Machine-learning estimates, not calculations

Crystal	Space group	Case	Theory	Remark	Result
monoclinic HfO2	No. 14	complex of Cu in an interstitial position and Cu in an interstitial position	ML-HSE06	shallow levels aren't counted	(0/-2) thermodynamic transition level below the conduction band edge 0.56 eV
monoclinic ordered Hf0.5Zr0.5O2	No. 7	complex of a Zn-on-Zr substitution and a S-on-O substitution, ordered arrangement of the alloy atoms	ML-HSE06	shallow levels aren't counted	(-2/-4) thermodynamic transition level below the conduction band edge 0.08 eV
zincblende GaAs	-	complex of a Cl-on-As substitution and a B-on-Ga substitution	ML-HSE06	shallow levels aren't counted	(+2/0) thermodynamic transition level below the conduction band edge 0.48 eV
rutile SnO2	P42/mnm	Si on Sn's site next to Y on Sn's site	ML-HSE06	shallow levels aren't counted	(+1/0) thermodynamic transition level below the conduction band edge 2.27 eV